Formula & Space group & Case & Method & Remark & Result \\
\hline
orthorhombic VO2F & Pnma & V–O exchange defect, charge: 0 & ML-DFT (r2SCAN) & - & E_f (close antisite pair) 6.10 eV \\
Ca8Cu2O9 & C2/m & (10-1) surface, from the bulk band edges & ML-DFT (r2SCAN) & - & VBM depth below vacuum 3.67 eV \\
monoclinic In5BiSe & Pm & (001) face & ML-DFT (r2SCAN) & - & surface formation energy 0.29 J m⁻² \\
amorphous Ge24Te76 & - & - & ML-r2SCAN+D3 & a learned potential made the glass & ΔE_f 0.08 eV per atom \\